{"compound": "La10Si8O3(10-10) [P6/mmm]/V3B2(201) [P4/mbm] interface", "method": "ML-r2SCAN+rVV10", "remark": "this method failed a lab check", "work of separation [J/m²]": 2.94}
{"compound": "Imm2 Cu2SnTe3(010) on Pnma LaBO3(011)", "method": "ML-r2SCAN+rVV10", "remark": "this method failed a lab check", "work of separation [J/m²]": 0.37}
{"compound": "I41/amd YSi2(001) on P4/mmm TiAl(101)", "method": "ML-r2SCAN+rVV10", "remark": "this method failed a lab check", "work of separation [J/m²]": 2.96}
{"compound": "ZnGa2S4(100) [I-4]/KTaO3(100) [Pm-3m] interface", "method": "ML-r2SCAN+rVV10", "remark": "this method failed a lab check", "work of separation [J/m²]": 0.26}
{"compound": "ScS(100) [Fm-3m]/AlNbO4(001) [C2/m] interface", "method": "ML-r2SCAN+rVV10", "remark": "this method failed a lab check", "work of separation [J/m²]": 0.79}
{"compound": "VIr3(110) [Pm-3m]/InSe(0001) [R3m] interface", "method": "ML-r2SCAN+rVV10", "remark": "this method failed a lab check", "work of separation [J/m²]": 1.53}
{"compound": "AgGaS2(110) [I-42d]/YPO4(110) [I4_1/amd] interface, coincidence cell 2", "method": "ML-r2SCAN+rVV10", "remark": "this method failed a lab check", "work of separation [J/m²]": 0.60}
{"compound": "K2SO4(001) [Pnma]/La(111) [Fm-3m] interface, coincidence cell 2", "method": "ML-r2SCAN+rVV10", "remark": "this method failed a lab check", "work of separation [J/m²]": 0.61}
{"compound": "Fm-3m Ag(111) on I4/mcm Ni2B(211), fit 3", "method": "ML-r2SCAN+rVV10", "remark": "this method failed a lab check", "work of separation [J/m²]": 2.79}
{"compound": "Al(110) [Fm-3m]/Y2SiO5(20-1) [C2/c] interface", "method": "ML-r2SCAN+rVV10", "remark": "this method failed a lab check", "work of separation [J/m²]": 1.11}
{"compound": "SrCl2(111) [Fm-3m]/Sr2B2O5(001) [P2_1/c] interface", "method": "ML-r2SCAN+rVV10", "remark": "this method failed a lab check", "work of separation [J/m²]": 0.67}
{"compound": "Al2O3(0001) [R-3c]/GaBO3(10-14) [R-3c] interface", "method": "ML-r2SCAN+rVV10", "remark": "this method failed a lab check", "work of separation [J/m²]": 1.22}
{"compound": "CuInSe2(110) [I-42d]/Sr2PdO3(001) [Immm] interface", "method": "ML-r2SCAN+rVV10", "remark": "this method failed a lab check", "work of separation [J/m²]": 0.64}
{"compound": "C2/m SrBi2O4(100) on Fm-3m Al(100)", "method": "ML-r2SCAN+rVV10", "remark": "this method failed a lab check", "work of separation [J/m²]": 0.60}
{"compound": "HfZrO4(001) [P2_1] [ferroelectric hafnia (100)]/Co2Al9(101) [P2_1/c] interface", "method": "ML-r2SCAN+rVV10", "remark": "this method failed a lab check", "work of separation [J/m²]": 1.83}
{"compound": "Ccce AuSn4(110) on Pm-3m CsCl(110)", "method": "ML-r2SCAN+rVV10", "remark": "this method failed a lab check", "work of separation [J/m²]": 0.31}
{"compound": "P4/nmm SrTiN2(001) on P63/mmc Re(0001)", "method": "ML-r2SCAN+rVV10", "remark": "this method failed a lab check", "work of separation [J/m²]": 1.71}
{"compound": "Ho(10-10) [P6_3/mmc]/SrTiO3(100) [Pm-3m] interface", "method": "ML-r2SCAN+rVV10", "remark": "this method failed a lab check", "work of separation [J/m²]": 3.01}
{"compound": "LaP(100) [Fm-3m]/RbHgF3(100) [Pm-3m] interface, coincidence cell 2", "method": "ML-r2SCAN+rVV10", "remark": "this method failed a lab check", "work of separation [J/m²]": 2.39}
{"compound": "GaSb(111)A [F-43m]/Rb2Te(111) [Fm-3m] interface", "method": "ML-r2SCAN+rVV10", "remark": "this method failed a lab check", "work of separation [J/m²]": 0.40}
{"compound": "ZrRh3(100) [Pm-3m]/ZnTe(110) [F-43m] interface", "method": "ML-r2SCAN+rVV10", "remark": "this method failed a lab check", "work of separation [J/m²]": 2.35}
{"compound": "CoAsS(120) [Pca2_1]/Sr3SiO(100) [Pnma] interface", "method": "ML-r2SCAN+rVV10", "remark": "this method failed a lab check", "work of separation [J/m²]": 1.51}
{"compound": "Co2FeGa(100) [Fm-3m]/SnF4(001) [I4/mmm] interface", "method": "ML-r2SCAN+rVV10", "remark": "this method failed a lab check", "work of separation [J/m²]": 1.03}
{"compound": "Zr2N2S(0001) [P6_3/mmc]/ScRh3(100) [Pm-3m] interface", "method": "ML-r2SCAN+rVV10", "remark": "this method failed a lab check", "work of separation [J/m²]": 2.83}
{"compound": "Cu3Sn(001) [Pmmn]/MgTe2O5(001) [Pbcn] interface", "method": "ML-r2SCAN+rVV10", "remark": "this method failed a lab check", "work of separation [J/m²]": 0.45}
{"compound": "Mg2NF(101) [I4_1/amd]/Pb(111) [Fm-3m] interface", "method": "ML-r2SCAN+rVV10", "remark": "this method failed a lab check", "work of separation [J/m²]": 0.72}
{"compound": "Tl(0001) [P6_3/mmc]/Mo(110) [Im-3m] interface", "method": "ML-r2SCAN+rVV10", "remark": "this method failed a lab check", "work of separation [J/m²]": 2.16}
{"compound": "Ta2Si(112) [I4/mcm]/Pd(111) [Fm-3m] interface", "method": "ML-r2SCAN+rVV10", "remark": "this method failed a lab check", "work of separation [J/m²]": 4.95}
{"compound": "PbClF(001) [P4/nmm]/Sb2Te3(0001) [R-3m] interface", "method": "ML-r2SCAN+rVV10", "remark": "this method failed a lab check", "work of separation [J/m²]": 0.24}
{"compound": "SrHg(110) [Pm-3m]/Mo3Si(110) [Pm-3n] interface", "method": "ML-r2SCAN+rVV10", "remark": "this method failed a lab check", "work of separation [J/m²]": 2.39}
{"compound": "Ti3SiC2(0001) [P6_3/mmc]/SnF4(001) [I4/mmm] interface, coincidence cell 2", "method": "ML-r2SCAN+rVV10", "remark": "this method failed a lab check", "work of separation [J/m²]": 4.39}
{"compound": "R-3m Sb(01-15) on R-3c Ti2O3(0001)", "method": "ML-r2SCAN+rVV10", "remark": "this method failed a lab check", "work of separation [J/m²]": 1.29}